Surrogate-model predictions (not simulated directly)

With ML-hybrid DFT (HSE06), we obtain for PbCd6Zn8S20 (I-4) an estimated electronic band gap of 0.91 eV.
Calculations on Ag2NbV2S6 (P-1) with ML-G0W0 with spin-orbit coupling yield an estimated electronic band gap of 0.63 eV.
Calculations on Pb5SnCd5CaCl24 (C2/c, #15) with ML-hybrid DFT (HSE06) yield an estimated electronic band gap of 3.97 eV.
Calculations on Mo3Co3Ga3Cd3O16 (C2/c, #15) with ML-hybrid DFT (HSE06) yield an estimated electronic band gap of 1.89 eV.
Calculations on Al3CuP2Te2 (Pmc21, #26) with ML-hybrid DFT (HSE06) yield an estimated electronic band gap of 1.39 eV.
Calculations on Ca3Sc4O9 (Amm2) with ML-hybrid DFT (HSE06) yield an estimated electronic band gap of 4.56 eV.
Calculations on NaPaP2O8 (P-3m1, #164) with ML-hybrid DFT (HSE06) yield an estimated electronic band gap of 4.07 eV.
Calculations on MnVF6 (P-1) with ML-hybrid DFT (HSE06) yield an estimated electronic band gap of 2.55 eV.
With ML-hybrid DFT (HSE06), we obtain for BiTbTe3 (R3m, #160) (remark: 4f levels left out) an estimated electronic band gap of 1.39 eV.
Calculations on ZnNi3LiSi2S7 (P1, #1) with ML-hybrid DFT (HSE06) yield an estimated electronic band gap of 1.55 eV.
With an ML model of an optimally tuned hybrid with spin-orbit coupling, we obtain for Mn2La2GeBO9 (Pnnm, #58) an estimated electronic band gap of 2.98 eV.
Calculations on Cs2Cu2CrS4 (P42/mcm) with ML-hybrid DFT (HSE06) yield an estimated electronic band gap of 0.59 eV.
With ML-hybrid DFT (HSE06), we obtain for Ag2NiPt (I-4m2, #119) an estimated electronic band gap of 0.00 eV.
Calculations on PbZrK2F10 (I4/mmm, #139) with ML-GW (G₀W₀@r²SCAN) yield an estimated electronic band gap of 7.62 eV.
With ML-hybrid DFT (HSE06), we obtain for ordered Ge0.5Si0.5Se2 (Pc, #7) an estimated electronic band gap of 2.54 eV.
With ML-G0W0 with spin-orbit coupling, we obtain for SnSr4Te5 (I4, #79) an estimated electronic band gap of 2.38 eV.
With ML-hybrid DFT (HSE06), we obtain for Li2Mn2H5Ru (P-3m1, #164) an estimated electronic band gap of 0.35 eV.
Calculations on ZnPtAs8F24 (R3m, #160) with ML-HSE06+D3 yield an estimated electronic band gap of 4.74 eV.
With ML-hybrid DFT (HSE06), we obtain for C8H9NO5S (P-1) an estimated electronic band gap of 3.97 eV.
With ML-GW (G₀W₀@r²SCAN), we obtain for Ca2Mn6CdSb6 (P-3m1) an estimated electronic band gap of 0.74 eV.
With ML-hybrid DFT (HSE06), we obtain for BeNb2Zn3In2N8 (C2221) an estimated electronic band gap of 2.77 eV.
Calculations on CuGa2MgThNaS7 (Cmcm, #63) with ML-hybrid DFT (HSE06) yield an estimated electronic band gap of 2.41 eV.
Calculations on GaScF4 (C2/m, #12) with ML-hybrid DFT (HSE06) yield an estimated electronic band gap of 3.99 eV.
Calculations on Bi10Al7AtO25 (I-42m, #121) with ML-DD-r²SCANH yield an estimated electronic band gap of 3.05 eV.
Calculations on Sn2H13C15N (C2, #5) with ML-DD-r²SCANH with spin-orbit coupling yield an estimated electronic band gap of 5.10 eV.
Calculations on CsSeO2F (Pnma, #62) with ML-hybrid DFT (HSE06) yield an estimated electronic band gap of 5.27 eV.
With ML-hybrid DFT (HSE06), we obtain for Al14Mg5Si5P24 (P1, #1) an estimated electronic band gap of 2.35 eV.
Calculations on Ga2La2Si (C2/m, #12) with ML-hybrid DFT (HSE06) yield an estimated electronic band gap of 0.00 eV.
Calculations on Ta5Po4Te6H5 (P-1) with ML-hybrid DFT (HSE06) yield an estimated electronic band gap of 0.89 eV.
Calculations on Cs2Ga2GeN4O8 (Pc) with ML-hybrid DFT (HSE06) yield an estimated electronic band gap of 4.87 eV.
With ML-G0W0 with spin-orbit coupling, we obtain for SnAl2ZnN4 (Pmc21, #26) an estimated electronic band gap of 3.40 eV.
With ML-hybrid DFT (HSE06), we obtain for CeKTe4 (P4/nbm, #125) an estimated electronic band gap of 1.14 eV.